# Properties predicted by machine learning for materials that may not exist

compound  symmetry  method  remark  result
MgSc₃Li₂B₃  Cmcm, No. 63  ML-r2SCAN meta-GGA  -  resistivity ρ at 300 K 34.4 μΩ-cm
monolayer tin monoxide on a Cu₃Au(111) electrode  -  ML-r2SCAN+rVV10 with HSE06 band edges  this method failed a lab check  n-type Schottky barrier 1.48 eV